This document contains no calculations or measurements, only machine-learned estimates of what each named method would give. Some random noise has been added.

Note on molybdenum(110)/Sr-ended strontium zirconate (101) (orthorhombic perovskite structure) with sulfur at 3.0 atoms per nm² between film and substrate (remark: this method failed a lab check: a work of adhesion's change between two substrates): relaxed work of separation with ML-estimated r2SCAN+rVV10 is 0.83 J m-2.
Estimated relaxed separation work (lower of the values for leaving the impurity on the film or on the substrate) for MoN-ended molybdenum mononitride (11-20) (δ-MoN structure) covered first with 3/4 ML of fluorine and then with bismuth(0001) (remark: not checked against measurements) (ML-estimated DFT-r2SCAN): about 0.30 J m-2.
The short answer is that the ML-estimated r2SCAN+rVV10 interfacial work of separation (both surfaces relaxed, impurity retained by the one that binds it more strongly) for an interface holding hydrogen impurities at 1.4e15 cm⁻² between ruthenium aluminide (110) and vanadium carbide (001) (rock salt structure) (remark: this method has passed no lab check, and failed one on pairs that react) is about 0.87 J m-2.
The ML-estimated r2SCAN+rVV10 number for the relaxed work of adhesion of the cobalt aluminide (110)-on-molybdenum diboride (01-12) (rhombohedral molybdenum diboride structure) interface carrying chromium at 6.2 atoms per nm² (remark: this method has passed no lab check, and failed one on pairs that react) is 4.4 J m-2.
Estimated relaxed work of separation (cost per unit area of detaching the film, with the impurity on the more favourable face) for iron(110) on PtCoO2(11-20) (delafossite structure) with 9.5 sulfur atoms per square nanometre trapped beneath the film (remark: this method has passed no lab check, and failed one on pairs that react) (ML-estimated r2SCAN+rVV10): 1.23 J m-2.
Note that the ML-estimated r2SCAN+rVV10 interfacial work of separation for potassium(110)/yttrium hexaboride (111) (calcium hexaboride structure) with nitrogen impurities at 6.9e14 cm⁻² between film and substrate (remark: this method has passed no lab check, and failed one on pairs that react) is 1.7 J m-2.
Question: For the iridium(111)/osmium diboride (110) (ruthenium diboride structure) stack with carbon at 1/4 monolayer coverage between the layers (remark: not checked against measurements), what is the relaxed adhesion energy (work per area to split the interface, minimized over which surface keeps the impurity) in ML-estimated DFT-r2SCAN? Answer: 2.7 J m-2.
Modelling the nickel monoaluminide (110)/yttrium fluoride (010) (β-YF3 structure) interface after the addition of 2.4 fluorine atoms per square nanometre (remark: this method failed a lab check: a work of adhesion's change between two substrates) with ML-estimated r2SCAN+rVV10, one finds that the relaxed separation work is 0.6 J m-2.
Estimated interfacial work of separation (both surfaces relaxed, impurity retained by the one that binds it more strongly) for an overlayer of ruthenium(0001) on calcium fluoride (111) (fluorite structure) with a sheet density of 4.5e14 zirconium atoms per cm² at the buried interface (remark: not checked against measurements) (ML-estimated DFT-r2SCAN): 0.61 J m-2.
For the work of separation after relaxation for hafnium(0001) bonded to hafnium oxide (111) (baddeleyite structure) with nitrogen at 0.61 monolayer coverage in between (remark: this method failed a lab check: a work of adhesion's change between two substrates), the ML-estimated r2SCAN+rVV10 value is about 2.31 J m-2.
